We used a machine-learned model to estimate what the named method would give for every value below; these are not calculations or measurements. Some random noise has been added.

The binding energy of the complex (neutral defects, isolated defects minus complex) obtained with ML-predicted HSE for cobalt in an interstitial position complexed with a molybdenum-on-hafnium substitution in zircon-type hafnium orthosilicate is 4.97 eV.
In ML-predicted r²SCAN, the dopant segregation energy associated with an extra Zr atom between lattice sites where Nb5Si3 meets Ge(111) (remark: an idealized interface) is about -2.2 eV.
For interstitial Mn next to interstitial Nb in diamond cubic Si (Fd-3m), we find the ML-predicted HSE E_bind for neutral pair from neutral constituents (energy cost of separating the pair) to be about 1.1 eV.
The ML-predicted HSE result for the interstitial binding energy (relative to the existing neutral cluster and a distant neutral interstitial, positive if bound) of the complex formed when interstitial Ag joins a vacant site bordered by two Se in substitutional positions in diamond-cubic Ge (Fd-3m) is about 2.69 eV.
Density functional theory with ML-predicted r2SCAN+rVV10 puts the relaxed interfacial work of separation for the In(101)/B-terminated TaB2(0001) junction incorporating a sheet density of 8.1e14 H atoms per cm² (remark: this method has passed no lab check, and failed one on pairs that react) at 0.85 J/m^2.
